Machine-learning estimates, not calculations

compound, symmetry, case, functional, remark, result
alpha-quartz SiO2, P3221, interstitial Cu next to interstitial Na, estimated HSE06, -, binding energy Eb (energy released on pairing) for (Cu_i-Na_i)^× from Cu_i′ + Na_i^• 1.8 eV
monoclinic hafnium dioxide, "P21/c, no. 14", Be–Sn defect pair (Be_Hf–Sn_Hf), estimated HSE06, shallow levels aren't counted, (2+/+) charge transition level above the VBM 0.24 eV
sinoite (disilicon dinitride oxide), -, S–Co defect pair (S_O–Co_i), surrogate HSE06, shallow levels aren't counted, (0/-) charge transition level above the VBM 4.86 eV
Ir, Fm-3m, "Re migration by the vacancy mechanism, fcc, on Ir's site, paired with a vacancy of Ir", surrogate r2SCAN, -, migration barrier 2.59 eV